RbSr2Sb3O10 (P4/mmm) / ML-r²SCAN with spin–orbit coupling / conduction spin splitting 0.0 meV